Q: What does ML-r²SCAN+rVV10 with HSE06 band edges give for the SrZrO3 (001) (Pnma)/GaSe (0001) (P6_3/mmc) interface?
A: The conduction band offset (SrZrO3 relative to GaSe) is 2.11 eV.